Machine-learning estimates, not calculations

- I41/amd MoB(001) on I4/mcm Mo2B(101): surrogate r²SCAN+rVV10 ideal work of separation 5.2 J/m²